Machine-learning estimates, not calculations

estimated r2SCAN+rVV10 gives hexagonal AlN (11-20)/cubic LaAlO3 (110) an ideal work of separation of 2.39 J m-2.